Machine-learning estimates for possibly hypothetical materials (not calculations)

[ML-r2SCAN+rVV10] Ge8AsIr2 (No. 76): net spin moment = 0.000 μ_B/atom
[ML-r²SCAN] Ni3Au4Cu (R-3m): net spin moment = 0.015 μ_B/atom
[ML-rev-vdW-DF2] Er4Zr3Te2S5O3 (P-3m1) (remark: 4f moments left out): net spin moment = 0.000 μ_B/atom
[ML-r²SCAN] Mg2NGe (No. 194): net spin moment = 0.000 μ_B/atom
[ML-r2SCAN+rVV10] GeSi4H2Br (No. 12): net spin moment = 0.000 μ_B/atom
[ML-r2SCAN+rVV10] ordered BeSn0.5Si0.5As2 (No. 82): net spin moment = 0.000 μ_B/atom
[ML-r2SCAN+U] K2GeO(As2O7) (P4bm): net spin moment = 0.000 μ_B/atom
[ML-r²SCAN] HgBe4I10 (Cm): net spin moment = 0.000 μ_B/atom
[ML-r2SCAN+rVV10] Ho5Al2Hf2 (No. 65) (remark: 4f moments left out): net spin moment = 0.001 μ_B/atom
[ML-PBE0] Sr2Zn(BO3)2 (No. 12): net spin moment = 0.000 μ_B/atom
[ML-r2SCAN+U+rVV10] ZnMnP2O7 (No. 14): net spin moment = 0.000 μ_B/atom
[ML-r2SCAN+rVV10] Lu4Ti3GaBi3B3 (No. 25): net spin moment = 0.000 μ_B/atom